Crystal  Symmetry  Case  Method  Result
NbCr2  P63/mmc  -  ML-r²SCAN  reflectivity at 450 nm 62 %
Ag2AsRb4Sb  Amm2, No. 38  -  ML-r²SCAN+rVV10 shifted to the HSE06 gap  long-wavelength Δn 0.4
Mn2FeAsO6  P21/m  -  ML-r²SCAN  magnetic moment 0.00 Bohr magnetons per atom
Al2As2Bi2S7  Cm, No. 8  at 300 K  ML-r²SCAN+rVV10  frequency at 90% cumulative lattice thermal conductivity 115 cm^-1